Task: estimate the ML-r2SCAN+rVV10 result for Ba2SrAl2Bi4 (C2/m).
Answer: C44 17.6 GPa

Q: What does ML-r²SCAN give for TiPdAu6 (C2/m)?
A: The R at λ = 633 nm is 59.1 %.

Task: estimate the ML-r2SCAN+U result for Ga3CrO6 (Pc).
Answer: largest phonon frequency in the Brillouin zone 754 1/cm

Q: What does ML-r²SCAN give for YPtGe11 (C2/m)?
A: The imaginary part of the dielectric constant due to interband transitions at 3 eV is 22.4.